Properties predicted by machine learning for materials that may not exist (not simulated directly).

## amorphous Ge46Sb13Te35Se6
ML-r2SCAN+rVV10 results
remark: a learned potential made the glass
volumetric mass density: 5.51 g/cc

## Co$_{3}$Al$_{4}$ (P$\bar{1}$, No. 2)
ML-r2SCAN results
ħω_p: 2.87 eV

## LiPO$_{2}$ (P6$_{3}$/mmc, No. 194)
ML-r2SCAN results
direction-averaged coefficient of linear thermal expansion (CLTE) at room temperature: 24.4 ×10⁻⁶ K⁻¹

## a-Dy$_{0.6}$Mg$_{0.4}$O$_{1.3}$ deposited on InP
ML-r2SCAN with hybrid band edges results
remark: a learned potential made the glass; this method failed a lab check; 4f levels left out
conduction band offset (Dy$_{0.6}$Mg$_{0.4}$O$_{1.3}$ relative to InP): 2.27 eV

## BaGe on CdS(000-1)
ML-r2SCAN results
interfacial energy: -1.75 J/m2

## CuPdF5 (P-1)
ML-PBEsol+U results
high-frequency relative permittivity: 5.72

## MoGeAs (C2/m, No. 12), Ge_Mo–Mo_Ge double antisite, charge: 0
ML-r2SCAN results
close anti-site pair energy: 3.83 eV

## Mo(110)/SiC(10$\bar{1}$0) (4H type) stack
ML-r2SCAN+rVV10 results
remark: this method failed a lab check
work of separation: 4.08 J/m2

## MgSn$_{2}$O$_{3}$ (P2$_{1}$/c, No. 14)
ML-r2SCAN results
estimated bandgap: 1.31 eV

## TaVCo$_{4}$ (P2, No. 3)
ML-r2SCAN results
E$_{form}$: -0.08 eV atom⁻¹

## monolayer MoTe2 on In(101)
ML-r2SCAN+rVV10 with HSE06 band edges results
remark: this method failed a lab check
electron barrier height: 0.36 eV

## Zn on a 3C-SiC(110) substrate
ML-r2SCAN results
interfacial energy: 2.07 J/m2

## Ga$_{0.9375}$Al$_{0.0625}$As/MgS$_{0.8125}$Se$_{0.125}$Te$_{0.0625}$ heterojunction, strained to GaAs (001)
ML-HSE06 with spin–orbit coupling results
remark: this method failed a lab check
valence-band edge of Al$_{0.0625}$Ga$_{0.9375}$As above that of MgS$_{0.8125}$Se$_{0.125}$Te$_{0.0625}$: 1.72 eV

## Au$_{2}$B$_{12}$H$_{12}$ (Fm$\bar{3}$, No. 202)
ML-r2SCAN+rVV10 results
r2SCAN-BTE orientationally averaged lattice thermal conductivity at room temperature in the isotopically pure limit: 0.83 W/(m K)

## PtMoO$_{4}$ (P2$_{1}$/c, No. 14)
ML-r2SCAN+U results
bulk elastic modulus: 187 GPa

## SiC$_{2}$N$_{4}$(110) (Pn$\bar{3}$m)/HfGeO$_{4}$(112) (I4$_{1}$/a)
ML-r2SCAN+rVV10 with HSE06 band edges results
valence-band edge of SiC$_{2}$N$_{4}$ above that of HfGeO$_{4}$: 1.11 eV

## ScTl2AgS3 (Pna21)
ML-r2SCAN results
electron effective mass: 0.76 mₑ

## SrNi5 (P6/mmm)
ML-r2SCAN results
electron-phonon resistivity at 300 K: 13.4 μΩ cm

## Cs2Li2PoO4 (P21/c)
ML-r2SCAN results
E$_{form}$: -1.58 eV atom⁻¹

## film of NbN(100) (Fm$\bar{3}$m) on LiC(112) (Immm)
ML-r2SCAN+rVV10 with HSE06 band edges results
remark: this method failed a lab check
electron barrier height: 0.66 eV

## C$_{2}$H$_{10}$U$_{2}$F$_{10}$P$_{2}$ (C2/c, No. 15), neutral H-site vacancy ($\mathrm{V_{H}}$), H-rich
ML-r2SCAN+rVV10 results
defect formation enthalpy ΔH$_{f}$: 0.87 eV

## RbTe$_{4}$ (P2$_{1}$/c, No. 14)
ML-r2SCAN+rVV10 results
electron effective mass: 0.51 mₑ

## 1L ZrS$_{2}$/Mg(10$\bar{1}$0)
ML-r2SCAN+rVV10 results
unrelaxed interfacial cleavage energy: 1.13 J/m2

## Nb$_{5}$MnRu$_{10}$Ga$_{4}$ (P4/m, No. 83)
ML-r2SCAN results
estimated bandgap: 0.00 eV